Predictions of a model fitted to DFT for real and hypothetical materials.

InZn₂CuS₄ (space group #121), zinc antisite on the copper site
functional: ML-HSE06
remark: further charges may be stable
(1+/0) thermodynamic transition level above the valence band edge: 2.01 eV

MgNiO2 (space group Pnma), O vacancy
functional: ML-DD-RSH-CAM
remark: further charges may be stable
(1+/0) thermodynamic transition level above the valence band edge: 3.11 eV

Cd₂GeSiAs₄ (space group #82), holmium-on-cadmium substitution
functional: ML-HSE06
remark: further charges may be stable; 4f levels left out
(1+/0) thermodynamic transition level above the valence band edge: 1.00 eV

ZrMnO₃ (space group #140), zirconium antisite on the manganese site
functional: ML-DD-RSH-CAM
remark: further charges may be stable
(1+/0) thermodynamic transition level above the valence band edge: 4.08 eV

InMg₂SbN₄ (space group #31), iron-on-antimony substitution
functional: ML-HSE06
remark: further charges may be stable
(1+/0) thermodynamic transition level above the valence band edge: 0.41 eV

Mg₄HgSe₅ (space group #160), neodymium-on-mercury substitution
functional: ML-r2SCAN with HSE06 band edges
remark: further charges may be stable; 4f levels left out
(1+/0) thermodynamic transition level above the valence band edge: 1.80 eV

Mo₃In₂O₁₂ (space group #14), molybdenum self-interstitial
functional: ML-r2SCAN with HSE06 band edges
remark: further charges may be stable
(1+/0) thermodynamic transition level above the valence band edge: 4.18 eV

SrBPO5 (space group P3221), interstitial O
functional: ML-DD-RSH-CAM
remark: further charges may be stable
(1+/0) thermodynamic transition level above the valence band edge: 2.39 eV

Ta₃LiO₈ (space group #15), hafnium-on-tantalum substitution
functional: ML-DD-RSH-CAM
remark: further charges may be stable
(1+/0) thermodynamic transition level above the valence band edge: 1.24 eV

NaLi3SiO4 (space group I41/a), Rh on O's site
functional: ML-r2SCAN with HSE06 band edges
remark: further charges may be stable
(1+/0) thermodynamic transition level above the valence band edge: 2.48 eV

AsAlNiS₄ (space group #82), iron-on-nickel substitution
functional: ML-r2SCAN with HSE06 band edges
remark: further charges may be stable
(1+/0) thermodynamic transition level above the valence band edge: 0.85 eV

SrLa2O4 (space group Pnma), O vacancy
functional: ML-DD-RSH-CAM
remark: further charges may be stable
(1+/0) thermodynamic transition level above the valence band edge: 5.13 eV